Estimates for ideal, clean interfaces

formula, functional, work of separation [J/m²]
Tm (0001) grown on CrO2 (100), ML-r2SCAN+rVV10, 5.2